Surrogate-model predictions

{"compound": "Cu3Au (111)/CoPt (001) interface", "method": "ML-predicted r2SCAN+rVV10", "work of separation [J/m2]": 3.36}
{"compound": "WSi2 (001)/MnIr (112) interface", "method": "ML-predicted r2SCAN+rVV10", "work of separation [J/m2]": 4.11}
{"compound": "Sr3Sn2O7 (100)/Ga2AsP (100) [zincblende (110)] interface", "method": "ML-predicted r2SCAN+rVV10", "work of separation [J/m2]": 0.6}
{"compound": "Pd4Se (100)/Pt (111) interface", "method": "ML-predicted r2SCAN+rVV10", "work of separation [J/m2]": 3.45}
{"compound": "Hf2S (10-12)/NbTe4 (100) interface", "method": "ML-predicted r2SCAN+rVV10", "work of separation [J/m2]": 2.43}
{"compound": "ScNi2 (100)/PdTe2 (0001) interface", "method": "ML-predicted r2SCAN+rVV10", "work of separation [J/m2]": 2.69}
{"compound": "BaAg2 (011)/TiO2 (101) (I4_1/amd) interface", "method": "ML-predicted r2SCAN+rVV10", "remark": "this method failed a lab check: work of separation", "work of separation [J/m2]": 1.03}
{"compound": "Pnma Pt2Ge3(100) on P63/mmc TlInS2(0001)", "method": "ML-predicted r2SCAN+rVV10", "remark": "this method failed a lab check: work of separation", "work of separation [J/m2]": 0.69}
{"compound": "Pt (100)/PtTe (0001) interface", "method": "ML-predicted r2SCAN+rVV10", "work of separation [J/m2]": 2.32}
{"compound": "R-3m RbSmO2(0001) on I41/amd CaCrO4(110)", "method": "ML-predicted r2SCAN+rVV10", "work of separation [J/m2]": 0.44}
{"compound": "bcc W (110)/Ni (100) interface", "method": "ML-predicted r2SCAN+rVV10", "work of separation [J/m2]": 5.32}
{"compound": "NbTe2 (20-1)/BaMg2P2 (0001) interface", "method": "ML-predicted r2SCAN+rVV10", "remark": "this method failed a lab check: work of separation", "work of separation [J/m2]": 0.56}
{"compound": "In (001)/Ti2O (01-11) interface", "method": "ML-predicted r2SCAN+rVV10", "work of separation [J/m2]": 1.95}
{"compound": "BiNbO4 (010)/BaBr2 (001) interface", "method": "ML-predicted r2SCAN+rVV10", "work of separation [J/m2]": 0.34}
{"compound": "ScPt3 (111)/fcc Co (100) interface", "method": "ML-predicted r2SCAN+rVV10", "work of separation [J/m2]": 4.08}
{"compound": "Mo3Te4 (10-11)/LaNi2 (100) interface", "method": "ML-predicted r2SCAN+rVV10", "work of separation [J/m2]": 2.26}
{"compound": "SrPd5 (10-10)/CrO2 (101) interface", "method": "ML-predicted r2SCAN+rVV10", "work of separation [J/m2]": 2.23}
{"compound": "BiInO3 (100)/LaOBr (001) interface", "method": "ML-predicted r2SCAN+rVV10", "work of separation [J/m2]": 0.37}
{"compound": "Tc (10-11)/BaNiO3 (11-20) interface", "method": "ML-predicted r2SCAN+rVV10", "remark": "this method failed a lab check: work of separation", "work of separation [J/m2]": 2.3}
{"compound": "GeSe (100)/BiO2 (111) interface", "method": "ML-predicted r2SCAN+rVV10", "work of separation [J/m2]": 1.3}
{"compound": "Ru (0001)/RbI (110) interface", "method": "ML-predicted r2SCAN+rVV10", "remark": "this method failed a lab check: work of separation", "work of separation [J/m2]": 0.62}
{"compound": "Bi (0001)/V3Sb (111) interface", "method": "ML-predicted r2SCAN+rVV10", "work of separation [J/m2]": 1.99}
{"compound": "Mo2N (100)/Nb (110) interface", "method": "ML-predicted r2SCAN+rVV10", "work of separation [J/m2]": 4.37}
{"compound": "P21/c Ag2SiS3(10-1) on P63/mmc InGaO3(0001)", "method": "ML-predicted r2SCAN+rVV10", "work of separation [J/m2]": 0.78}
{"compound": "Sn (100)/Ba2BiSbO6 (10-14) interface", "method": "ML-predicted r2SCAN+rVV10", "remark": "this method failed a lab check: work of separation", "work of separation [J/m2]": 0.84}
{"compound": "YbSi2 (10-11)/AgI (110) interface", "method": "ML-predicted r2SCAN+rVV10", "remark": "this method failed a lab check: work of separation", "work of separation [J/m2]": 0.73}
{"compound": "Sr2GeSe4 (010)/Cs2PtCl6 (110) interface", "method": "ML-predicted r2SCAN+rVV10", "work of separation [J/m2]": 0.37}
{"compound": "FeNi3 (111)/Pa (110) interface", "method": "ML-predicted r2SCAN+rVV10", "work of separation [J/m2]": 4.96}
{"compound": "Cr2AlC (0001)/Li3As (10-10) interface", "method": "ML-predicted r2SCAN+rVV10", "remark": "this method failed a lab check: work of separation", "work of separation [J/m2]": 1.74}
{"compound": "BaNbO3 (100)/AgCl (100) interface", "method": "ML-predicted r2SCAN+rVV10", "remark": "this method failed a lab check: work of separation", "work of separation [J/m2]": 1.43}
{"compound": "CaAg (001)/MgAl2O4 (110) interface", "method": "ML-predicted r2SCAN+rVV10", "remark": "this method failed a lab check: work of separation", "work of separation [J/m2]": 1.25}
{"compound": "Fm-3m Ca(100) on P213 PtAl(100)", "method": "ML-predicted r2SCAN+rVV10", "work of separation [J/m2]": 2.25}